Calculated results with some random noise added

| Formula | Symmetry | System | Functional | Remark | Result |
|---|---|---|---|---|---|
| α-Al2O3 | R-3c | Cl on O's site next to F on O's site | approximate HSE06 | - | binding energy (positive if they attract) (Cl_O(+1) + F_O(+1) → Cl_O–F_O(+2)) -0.29 eV |
| beta-Si3N4 | #176 | C–H complex (C_Si–H_i) | approximate HSE06 | - | binding energy (positive if they attract) (between neutral defects) 2.3 eV |
| zinc blende GaAs | - | Ga-vacancy-assisted migration of Ga-site Y, triply negative | approximate r²SCAN | - | migration barrier (in all three dimensions) 1.9 eV |
| zinc blende BN | - | S–H complex (S_N–H_i) | approximate HSE06 | - | binding energy (positive if they attract) (between neutral defects) 3.49 eV |
| CuAu-I ordered InGaAs2 | #115 | Te–Zn complex (Te_As–Zn_Ga), modeled as an ordered alloy | approximate HSE06 | - | binding energy (positive if they attract) (Fermi level at mid-gap) 0.67 eV |
| m-HfO2 | - | H–N complex (H_i–N_i) | approximate HSE06 | H_i–N_i can rearrange into a lower defect; N_i can rearrange into a lower defect | binding energy (positive if they attract) (H_i(+1) + N_i(-1) → H_i–N_i(0)) 0.9 eV |
| 4H-SiC | - | As–C complex (As_Si–C_Si) | approximate HSE06 | - | binding energy (positive if they attract) (Fermi level at mid-gap) 0.25 eV |
| HfSiO4 | I41/amd | Al on Si's site next to P on Si's site | approximate HSE06 | Al_Si–P_Si(-2) has rearranged away from the named sites | binding energy (positive if they attract) (Al_Si(-1) + P_Si(-1) → Al_Si–P_Si(-2)) -0.22 eV |
| HfZrO4 | #7 | vacancy–vacancy complex (V_Hf–V_O), modeled as an ordered alloy | approximate HSE06 | - | transition level above valence band (-2/-3) 5.21 eV |
| fluorite-type CaF2 | - | interstitial Ag diffusion, net charge 0, unpaired electrons: 1 | approximate r²SCAN | - | migration barrier (in all three dimensions) 1.01 eV |
| β-Ga2O3 | - | Ti–Zn complex (Ti_Ga–Zn_Ga) | approximate HSE06 | - | transition level above valence band (+2/+1) 0.19 eV |
| anatase TiO2 | I41/amd | F on O's site next to N on O's site | approximate HSE06 | - | binding energy (positive if they attract) (between neutral defects) 2.06 eV |
| cubic Y2O3 | Ia-3 | Ca on Y's site next to F on O's site | approximate HSE06 | - | transition level above valence band (+1/0) 0.49 eV |
| SnO2 | P42/mnm | Ta migration by the vacancy mechanism, rutile, on Sn's site, paired with a vacancy of Sn, charge -3 | approximate HSE06 | - | migration barrier (along [0 0 1]) 3.49 eV |
| zinc blende AlAs | - | interstitial Ag diffusion, singly positive | approximate HSE06 | - | migration barrier (in all three dimensions) 0.3 eV |
| alpha-SnO | - | N–vacancy complex (N_O–V_O) | approximate HSE06 | - | transition level above valence band (+1/-1) 0.8 eV |
| rock salt MgO | - | Ti–vacancy complex (Ti_Mg–V_Mg) | approximate HSE06 | - | transition level above valence band (+2/+1) -0.44 eV |
| diamond cubic Si | - | Ga–Sn complex (Ga_Si–Sn_Si) | approximate HSE06 | - | binding energy (positive if they attract) (between neutral defects) -0.06 eV |
| zinc blende CdTe | - | interstitial K diffusion, singly positive | approximate HSE06 | - | migration barrier (in all three dimensions) 0.85 eV |
| InGaZnO4 | P2/m | Sn on Ga's site next to interstitial O, an ordered alloy | approximate HSE06 | Sn_Ga–O_i(+1) is lower with its parts further apart | transition level below conduction band (+1/-1) 1.19 eV |
| zinc-blende InP | F-43m | Be on In's site next to N on P's site | approximate HSE06 | - | binding energy (positive if they attract) (Fermi level at the valence band's top) 0.3 eV |
| cubic BAs | - | C–vacancy complex (C_As–V_B) | approximate HSE06 | - | binding energy (positive if they attract) (C_As(-1) + v_B(-2) → C_As–v_B(-3)) -0.59 eV |
| wurtzite ZnO | - | Cl–Cu complex (Cl_O–Cu_Zn) | approximate HSE06 | - | binding energy (positive if they attract) (Fermi level at mid-gap) 0.59 eV |
| zircon-type ZrSiO4 | - | O-vacancy-assisted migration of O-site Cl, singly positive | approximate HSE06 | At the highest saddle the closed shell isn't the lowest electronic state | migration barrier (in all three dimensions) 4.69 eV |